Properties predicted by machine learning (not first-principles results):

When Fe₂ZnN(112̄1) (P6₃/mmc, hexagonal) is calculated with ML-PBEsol, the surface energy is 1.78 J/m².
When Ti-site Rh in bismuth pyrotitanate (Bi₂Ti₂O₇) (C2/m, monoclinic) (at the allowed chemical potentials that minimize its formation energy) is calculated with ML-r2SCAN with HSE06 band edges (remark: further charges may be stable), the formation energy with Fermi level in mid gap is 1.10 eV.
When crystalline Pt₃Nb/ZrO₂ is calculated with ML-r2SCAN (remark: a learned potential made the glass; this method failed a lab check), the effective work function is 4.55 eV.
We ran ML-r2SCAN on KNbS₅(100) (P2₁/c, monoclinic) and found that its surface energy is 0.12 J/m².
When P vacancy hopping in ZnAl₂P₂S (Imm2, orthorhombic) (ion charge: 2, path: the easiest) is calculated with ML-HSE06 on a learned potential's paths, the migration barrier is 1.81 eV.
We ran an ML model of a learned potential on amorphous La₂O₃–SiO₂–SrO (60 mol% La₂O₃, 20.8 mol% SiO₂, 19.2 mol% SrO) and found that its density is 5.50 g/cm³.
When amorphous Al₂O₃-Y₂O₃ (molar ratio 90:10) is calculated with ML-r2SCAN with HSE06's shift (remark: a learned potential made the glass; this method failed a lab check), the estimated Tauc gap is 5.78 eV.
When the (11-21) surface of SmAuCd (P-62m) is calculated with an ML model of the study of adsorption in HSE06 (starting from r2SCAN's structures), the adsorption energy of S by HSE06 is -2.44 eV.